Estimated by a model fitted to DFT

Compound & Theory & Remark & Interfacial work of separation [J m⁻²] \\
\hline
cubic Mo3Ge (100)/cubic antiperovskite K3OI (100) & estimated r2SCAN+rVV10 & this method failed a lab check: work of separation & 1.59 \\
orthorhombic VB (001)/tetragonal Co2B (101) & estimated r2SCAN+rVV10 & - & 5.66 \\
CuAu-type NbIr (110)/orthorhombic Pd3S (001) & estimated r2SCAN+rVV10 & - & 3.83 \\
C49 ZrSi2 (010)/orthorhombic GeS (100) & estimated r2SCAN+rVV10 & this method failed a lab check: work of separation & 1.95 \\